Rough figures, taken from calculations and perturbed at random.

The approximate DFT (r2SCAN) value of the lowest energy found relative to the nearest pair (charge -1, 4.52 Å apart) for the N_{Si}–Pt_{Si} center in c-Si (remark: N_Si–Pt_Si(-1) has rearranged away from the named sites) is about 2.10 eV.
The lowest energy found relative to the nearest pair (charge +1, 3.23 Å apart) for the N_{O}–Sn_{Zn} center in zincite (ZnO), according to approximate DFT (r2SCAN), is about 0.42 eV.
Entry for Al on Ge's site next to As on Ge's site in diamond-cubic Ge (Fd-3m): approximate DFT (r2SCAN) lowest energy found relative to the nearest pair (charge 0, 5.68 Å apart) = about 0.4 eV.
Evaluating the lowest energy found relative to the nearest pair (charge -2, 4.2 Å apart) for the C_{O}–Ti_{Hf} center in ordered Hf0.5Zr0.5O2 (No. 7, ordered mixed crystal) with approximate DFT (r2SCAN) gives 0.66 eV.
Approximate DFT (r2SCAN) lowest energy found relative to the nearest pair (charge -1, 5.45 Å apart) for the Bi_{Si}–Zn_{Si} center in diamond cubic Si: 1.06 eV.
In this work, the lowest energy found relative to the nearest pair (charge 0, 4.73 Å apart) for F on O's site next to Na on Sr's site in tetragonal SrTiO3 (I4/mcm) (remark: sensitive to the host's soft mode; the perfect host can distort, which the reference lacks) at the approximate DFT (r2SCAN) level is about -0.03 eV.
The lowest energy found relative to the nearest pair (charge +1, 4.65 Å apart) that approximate DFT (r2SCAN) assigns to the P_{Si}–Si_{Hf} center in HfSiO4 (No. 141) is 0.46 eV.
Approximate DFT (r2SCAN) | F on O's site next to Ge on Y's site in cubic Y2O3 (Ia-3) | lowest energy found relative to the nearest pair (charge +2, 4.51 Å apart) | 0.41 eV
Q: What is the approximate DFT (r2SCAN) lowest energy found relative to the nearest pair (charge +1, 3.57 Å apart) for the F_{O}–Zr_{Hf} center in monoclinic HfO2? A: 0.12 eV.
Q: What is the approximate DFT (r2SCAN) lowest energy found relative to the nearest pair (charge -2, 5.06 Å apart) for N on S's site next to Ta on W's site in 2H-WS2 (P63/mmc)? A: -0.11 eV.
We report the approximate DFT (r2SCAN) lowest energy found relative to the nearest pair (charge -3, 4.85 Å apart) for the Mg_{Zn}–V_{In} center in ZnGaInO4 (No. 10, ordered mixed crystal) (remark: Mg_Zn–v_In(-3) can rearrange into a lower defect; Mg_Zn–v_In can rearrange into a lower defect) as about -0.03 eV.
